Machine-learning estimates, not calculations

Q: What does ML-estimated r2SCAN+rVV10 give for P63/mmc Zr3Al3C5(0001) on R-3m PdCoO2(01-15)?
A: The work per unit area to separate the interface into two free surfaces is 3.57 J m⁻².

Q: What does ML-estimated r2SCAN+rVV10 give for a sillenite Bi12SiO20 (110)/cubic AgSbF6 (110) junction?
A: The work per unit area to separate the interface into two free surfaces is 0.55 J m⁻².

Q: What does ML-estimated r2SCAN+rVV10 give for Ba (110) on top of Sr-terminated SrVO3 (001) (cubic perovskite type) (remark: this method has passed no lab check, and failed one on pairs that react)?
A: The reversible work per unit area to separate the interface into two free surfaces is 0.79 J m⁻².

Q: What does ML-estimated r2SCAN+rVV10 give for P63mc GaN(10-10) on P-31m CaSb2O6(10-12)?
A: The work per unit area to separate the interface into two free surfaces is 1.77 J m⁻².

Q: What does ML-estimated r2SCAN+rVV10 give for a L12 NbRh3 (100)/fcc Pd (100) junction?
A: The work per unit area to separate the interface into two free surfaces is 5.93 J m⁻².

Q: What does ML-estimated r2SCAN+rVV10 give for an antifluorite Ir2P (111)/β′-NbRu (111) junction?
A: The work per unit area to separate the interface into two free surfaces is 5.09 J m⁻².

Q: What does ML-estimated r2SCAN+rVV10 give for a hcp Os (10-10)/hexagonal Hf5Al3N (10-10) junction?
A: The work per unit area to separate the interface into two free surfaces is 5.13 J m⁻².

Task: estimate the ML-estimated r2SCAN+rVV10 result for a cubic TiPtSn (110)/cubic PbSe (110) junction.
Answer: work per unit area to separate the interface into two free surfaces 1.74 J m⁻²

Task: estimate the ML-estimated r2SCAN+rVV10 result for a tetragonal CoPt (001)/cubic AlAs (100) junction (remark: this method failed a lab check: work of separation).
Answer: work per unit area to separate the interface into two free surfaces 3.05 J m⁻²

Q: What does ML-estimated r2SCAN+rVV10 give for a β′-TaRu (110)/rhombohedral Al4C3 (0001) junction (remark: this method failed a lab check: work of separation)?
A: The work per unit area to separate the interface into two free surfaces is 2.46 J m⁻².

Task: estimate the ML-estimated r2SCAN+rVV10 result for an orthorhombic AuSn4 (010)/fcc Au (100) junction.
Answer: work per unit area to separate the interface into two free surfaces 1.63 J m⁻²

Task: estimate the ML-estimated r2SCAN+rVV10 result for a loellingite FeAs2 (101)/tetragonal CdSnAs2 (100) junction.
Answer: work per unit area to separate the interface into two free surfaces 1.17 J m⁻²

Task: estimate the ML-estimated r2SCAN+rVV10 result for a hexagonal NiAs (10-10)/fcc Pd (100) junction.
Answer: work per unit area to separate the interface into two free surfaces 3.09 J m⁻²

Task: estimate the ML-estimated r2SCAN+rVV10 result for a perovskite GdScO3 (100)/cubic Cu3NbS4 (110) junction.
Answer: work per unit area to separate the interface into two free surfaces 1.18 J m⁻²

Q: What does ML-estimated r2SCAN+rVV10 give for a B2 TiRe (110)/orthorhombic CaCl2 (110) junction (remark: this method failed a lab check: work of separation)?
A: The work per unit area to separate the interface into two free surfaces is 0.93 J m⁻².

Q: What does ML-estimated r2SCAN+rVV10 give for an α-Ta (110)/antifluorite Na2O (111) junction (remark: this method failed a lab check: work of separation)?
A: The work per unit area to separate the interface into two free surfaces is 0.48 J m⁻².